Properties predicted by machine learning for possibly hypothetical materials

- Au1 Pt1 Si1 (space group Pnma, no. 62): ML-PBEsol compression modulus 178 GPa
- F6 Pb1 Zn2(2-1-12) (space group P-31m, no. 162), from the bulk band edges: ML-HSE06 VBM depth below vacuum 8.16 eV
- glassy aluminum titanium lanthanum oxynitride (Ti/(Al+Ti+La) = 0.2, La/(Al+Ti+La) = 0.1, N/(N+O) = 0.22): ML-HSE06 (remark: a learned potential made the glass) estimated band gap including tail states 3.63 eV
- KF(100) on a CaF2(111) substrate, fit 2: ML-r²SCAN+rVV10 with HSE06 band edges band offset VBM(KF) − VBM(CaF2) 0.78 eV
- YP(100) on a CoO(100) substrate: ML-r²SCAN+rVV10 with HSE06 band edges (remark: this method failed a lab check) Ec − EF at the interface 2.10 eV
- Mo2 Tc3 V1(10-11) (space group P-3m1, no. 164): ML-r²SCAN+rVV10 workfunction 4.23 eV
- Zn0.1875Mg0.8125S0.75Te0.25/GaAs0.5Sb0.5 on GaAs(001): ML-HSE06 with spin–orbit coupling (remark: this method failed a lab check) band offset CBM(GaAs0.5Sb0.5) − CBM(Zn0.1875Mg0.8125S0.75Te0.25) -0.23 eV
- In dissolved in Mo at 850 K: ML-r2SCAN Gibbs free energy of grain boundary segregation -0.90 eV
- glassy Ge0.18Sb0.29Te0.53: ML-HSE06 (remark: a learned potential made the glass) estimated band gap excluding tail states 1.19 eV
- glassy Hf0.73Y0.17Al0.1O1.865: ML-r²SCAN with HSE06's shift (remark: a learned potential made the glass; this method failed a lab check) estimated Tauc gap 5.54 eV
- TlAsO3 (space group R-3), (3-1-21) surface: ML-r²SCAN+U VBM depth below vacuum 5.98 eV
- N3 Ti1 W1 (space group C2/c, no. 15): ML-HSE06 estimated E_gap 0.00 eV
- Rb2BaNp2S7 (space group I4/mmm): ML-r²SCAN+rVV10 hole effective mass 1.89 mₑ
- Re2 Si3 (space group I4/mmm, no. 139): ML-r2SCAN shear modulus 165 GPa
- BaRhO3 (space group C2/m), (100) surface: ML-RPBE ΔE_Cl (RPBE) -0.65 eV
- Mg1 Sb1 Se4 Y1(011) (space group Imma, no. 74): ML-r²SCAN+rVV10 E_surf 0.46 J/m^2
- GaN channel with an a-Ca0.5Ti0.5O0.91N0.39 dielectric: ML-r²SCAN with hybrid band edges (remark: a learned potential made the glass; this method failed a lab check) band offset CBM(Ca0.5Ti0.5O0.91N0.39) − CBM(GaN) 1.04 eV
- glassy Al0.54Y0.28Si0.18O1.59: ML-HSE06 (remark: a learned potential made the glass) estimated band gap including tail states 5.45 eV
- Al13 Ni6 Os1 Pa2 Zr4 (space group P6_3/mmc, no. 194): ML-PBEsol room-temperature resistivity 69 μΩ-cm
- Bi1 Er2 O4 Th1 (space group P4/mmm, no. 123): ML-r2SCAN (remark: 4f levels left out) estimated E_gap 0.00 eV
- Ba3 La3 Nb1 O18 Zr4 (space group R3m, no. 160): ML-r2SCAN effective mass of electrons 2.47 mₑ
- Ba3 N8 O6 P6 (space group P-3, no. 147), nitrogen on the oxygen site: ML-HSE06 (remark: further charges may be stable) (0/-1) CTL above the VBM 1.37 eV
- Hf2 Sb1 Sc1(130) (space group Cmcm, no. 63): ML-r²SCAN+rVV10 workfunction 3.80 eV
- H11C6IN10 (space group Pnma, no. 62): ML-r2SCAN εs 4.63